Sr4La4S5O5 in C2/m was studied in ML-hybrid DFT (HSE06), where its predicted E_g equals 3.53 eV.
F8 K2 Zn3 in C2/m was studied in ML-hybrid DFT (HSE06), where its predicted E_g equals 6.62 eV.
Within ML-hybrid DFT (HSE06), K1 O2 V1 in P6̄m2 is found to have a predicted E_g of 2.04 eV.
Within ML-hybrid DFT (HSE06), Ba1 Cr3 La3 O12 Ti1 in P2/c is found to have a predicted E_g of 3.64 eV.
Within ML-hybrid DFT (HSE06), Tl5Te2PbI2Cl13 in Ibam is found to have a predicted E_g of 2.59 eV.
Within ML-HSEsol, Cl4 Cs2 Se1 Ti1 in P4mm is found to have a predicted E_g of 2.51 eV.
Within ML-hybrid DFT (HSE06), Ca2 F22 Pd3 Sm4 in I4̄3d (remark: 4f levels left out) is found to have a predicted E_g of 3.95 eV.
Within ML-hybrid DFT (HSE06), Al2 I8 Pb1 in C2/m is found to have a predicted E_g of 3.53 eV.